Estimates, from a fitted model

Columns: ML-estimated elastic constant C11 [GPa]; ML-estimated volume per atom V₀ [Å³]; ML-estimated characteristic Debye temperature [K]
BrCdF 89 20.4 200
DyMn4Fe0.4Cr1.6Ge6 253 14.68 460
Cl2CsK 37.9 34.9 180
C2Mo5Si 450 12.48 500
Mo3Sb3.06Te3.94 138 23.8 250
V0.78Cr0.22 259 13.31 400
La11PrYb 39.5 37.7 140
Cr0.8Mo0.2 364 12.61 550
Fe0.51Mn0.49 189 11.98 450